Estimates for ideal, clean interfaces

Compound & Theory & Remark & Ideal work of separation [J/m^2] \\
\hline
InTe(111) (Fm$\bar{3}$m)/Co$_{2}$FeSi(110) (Fm$\bar{3}$m) interface & ML-r2SCAN+rVV10 & - & 1.58 \\
Fm-3m LaMg3(100) on Pmc21 AlGaN2(100) [wurtzite (11-20)] & ML-r2SCAN+rVV10 & this method failed a lab check: work of separation & 2.62 \\